* In$_{0.375}$Al$_{0.625}$As–In$_{0.25}$Al$_{0.75}$As$_{0.6875}$Sb$_{0.3125}$ heterointerface, pseudomorphic on InAs(001): ML-HSE06 + SOC (remark: this method failed a lab check) ΔE$_{v}$ (In$_{0.375}$Al$_{0.625}$As relative to In$_{0.25}$Al$_{0.75}$As$_{0.6875}$Sb$_{0.3125}$) -0.16 eV
* La2Sn5 on 4H-SiC(0001): ML-r²SCAN interfacial energy γ 1.49 J/m²
* orthorhombic Ti$_{14}$Ga$_{3}$Si$_{2}$N$_{3}$ (space group Cmcm, #63): ML-r²SCAN average linear thermal expansivity at T = 300 K 7.7 ppm/°C
* a-As-Se-Ge (39 at.% Se and 12 at.% Ge, balance As): ML-r2SCAN+rVV10 (remark: a learned potential made the glass) energy of formation -0.02 eV per atom
* hexagonal CuAlO$_{2}$ (space group P6$_{3}$/mmc, #194), Si at the Al position (Si$_\text{Al}$): ML-r2SCAN with HSE06 band edges (remark: further charges may be stable) (0/+1) defect level above the top of the valence band 3.36 eV
* Ir(111) on top of Ti-terminated CaTiO$_{3}$(010) (orthorhombic perovskite structure): ML-r2SCAN+rVV10 (remark: this method failed a lab check) reversible work per unit area to separate the interface into two free surfaces 1.55 J/m²
* monoclinic ordered Mg$_{0.75}$Zn$_{0.25}$O (space group Cm, #8), N at the O position (N$_\text{O}$): ML-HSE06 (remark: further charges may be stable) (0/+1) defect level above the top of the valence band 0.75 eV
* AlAs0.0625P0.6875Sb0.25/In0.5Ga0.5As0.1875P0.8125 on Si0.5Ge0.5(001): ML-HSE06 + SOC (remark: this method failed a lab check) ΔE$_{v}$ (AlAs$_{0.0625}$P$_{0.6875}$Sb$_{0.25}$ relative to In$_{0.5}$Ga$_{0.5}$As$_{0.1875}$P$_{0.8125}$) 0.03 eV